# Estimates from a network trained on simulations for known or invented materials

We ran ML-RPBE on a (1 0 $\bar{1}$) slab of La$_{4}$PNS$_{2}$ (P2/m) and found that its RPBE-calculated sulfur adsorption energy ΔE_S* is -1.90 eV.
We ran ML-DFT-r2SCAN on TaMn$_{3}$Pd$_{18}$W$_{2}$ (Fmm2) and found that its shear modulus G is 73 GPa.
We ran ML-r2SCAN+rVV10 with HSE06 band edges on ZrSiO$_{4}$(101) covered by Hf(0001) and found that its Schottky barrier Φ$_{n}$ is 1.84 eV.
When phosphorus (Im$\bar{3}$m) is calculated with ML-DFT-r2SCAN, the room-temperature resistivity is 8.3 μΩ cm.
When Tm on top of BeTe(001) is calculated with ML-DFT-r2SCAN, the interface energy per unit area is -1.34 J m-2.
We ran ML-r2SCAN+rVV10 on N-terminated Ti$_{3}$AlN(001) covered by Au(111) (remark: this method failed a lab check) and found that its work of separation is 2.62 J m-2.
When a (1 0 0) slab of Sc$_{5}$HfC$_{4}$ (C2/m) is calculated with an ML model of the study of adsorption in HSE06 (starting from r2SCAN's structures), the CO adsorption energy (HSE06) is -3.73 eV.
When the monoclinic AlGa$_{3}$N$_{4}$(010) [wurtzite (11-20)]/orthorhombic Y$_{3}$TaO$_{7}$(010) interface, fit 2 is calculated with ML-r2SCAN+rVV10 with HSE06 band edges, the valence band step from Y$_{3}$TaO$_{7}$ to AlGa$_{3}$N$_{4}$ is 0.26 eV.
When a Hf substitutional on O in Nd$_{2}$TiO$_{5}$ (P2$_{1}$/c) is calculated with ML-DFT-HSE06 (remark: further charges may be stable; 4f levels left out), the charge-state transition level (1+/0) referenced to the VBM is 4.29 eV.
We ran ML-DFT-r2SCAN on Ba$_{2}$CoIn$_{7}$ (P$\bar{4}$m2) and found that its predicted band gap is 0.00 eV.
When Hg2ThBr5 (I4/mmm) is calculated with ML-r2SCAN+rVV10, the Drude plasma energy ħΩ_p is 3.10 eV.
We ran ML-r2SCAN+rVV10 on the Sn(101)/single-layer α-In$_{2}$Se$_{3}$ (tetrahedral In down) contact and found that its unrelaxed separation energy per unit area is 0.28 J m-2.
When the Ti(11$\bar{2}$0)/single-layer BiOCl contact is calculated with ML-r2SCAN+rVV10, the unrelaxed separation energy per unit area is 4.32 J m-2.
We ran ML-DFT-r2SCAN on ordered Hf$_{0.5}$Zr$_{0.5}$Al$_{2}$ (F$\bar{4}$3m) and found that its predicted band gap is 0.00 eV.
We ran ML-DFT-r2SCAN on a (1 1 0) slab of Rb$_{2}$BaNb$_{2}$PtO$_{9}$ (C222$_{1}$) and found that its surface formation energy is 0.98 J m-2.
When Ni$_{6}$Be$_{4}$Zn$_{3}$ (I4mm) is calculated with ML-DFT-r2SCAN, the predicted band gap is 0.00 eV.
We ran ML-r2SCAN+rVV10 on Na2GeBr4 (Pbam) and found that its hole effective mass is 1.47 m_e.
We ran ML-DFT-r2SCAN on PbAlTeO$_{6}$ (P$\bar{3}$1c) and found that its Drude plasma energy ħΩ_p is 2.47 eV.
We ran ML-r2SCAN+U+rVV10 on LiTiMoO4 (P4122) and found that its enthalpy of formation is -2.61 eV/atom.
When a (1 1 0) slab of ZnEu$_{2}$F$_{6}$ (P4$_{2}$/mnm) (from the bulk band edges) is calculated with ML-DFT-HSE06, the ionisation energy is 4.50 eV.
We ran ML-DFT-r2SCAN on KNaNdNbO$_{5}$ (P4/nmm) and found that its hole effective mass is 1.94 m_e.
We ran ML-DFT-r2SCAN on a (1 0 3) slab of AcHf$_{2}$O$_{3}$ (Immm) and found that its work function Φ is 2.83 eV.
When Zr$_{12}$Zn$_{3}$W$_{7}$N$_{17}$ (Pm) is calculated with ML-DFT-HSE06, the predicted band gap is 0.00 eV.
When Y2AuAg8 (Cmm2) is calculated with ML-DFT-r2SCAN, the shear modulus G is 29.4 GPa.
We ran ML-DFT-r2SCAN on potassium in tantalum at 450 K and found that its GB segregation free energy is -1.79 eV.
When Fr$_{6}$HBr$_{5}$ (C2/m) is calculated with ML-r2SCAN+rVV10, the m$_{e}$* is 0.49 m_e.
We ran ML-DFT-HSE06 on CuAlO(AsO$_{4}$) (P2$_{1}$/c) and found that its predicted band gap is 4.27 eV.
We ran ML-DFT-HSE06 on a vanadium substitutional on Ti in bismuth pyrotitanate (C2/m) (remark: further charges may be stable) and found that its charge-state transition level (1+/0) referenced to the VBM is 2.22 eV.
When RbGe (I41/acd) is calculated with ML-DFT-r2SCAN, the m$_{e}$* is 0.53 m_e.
We ran ML-r2SCAN, quasi-harmonic to first order on ZnGaAsS (R3m) and found that its mean linear thermal expansion coefficient at room temperature from r2SCAN is 7.4 10⁻⁶/K.
When amorphous Zn41Hf40B19 oxide is calculated with ML-r2SCAN+rVV10 (remark: a learned potential made the glass), the Young's modulus is 108 GPa.
When hafnium scandium lanthanum oxynitride glass (Hf$_{0.4}$Sc$_{0.34}$La$_{0.26}$O$_{1.504}$N$_{0.131}$) is calculated with ML-r2SCAN with HSE06's shift (remark: a learned potential made the glass; this method failed a lab check), the predicted Tauc gap is 4.25 eV.